Output of a DFT surrogate for real and hypothetical materials

BaEuSi2 in Pmc21 / ML-r2SCAN meta-GGA / minimum principal-axis bare plasma energy ħω_p,min: 1.0 eV